Neural-network predictions for real and hypothetical materials (not calculations)

amorphous Ge28Sb5Si6Te61
functional: ML-r²SCAN
remark: a learned potential made the glass
static k value: 25.2

orthorhombic CuPtPd2(010) surface [Cmmm]
functional: ML-r²SCAN
surface energy γ: 1.82 J/m2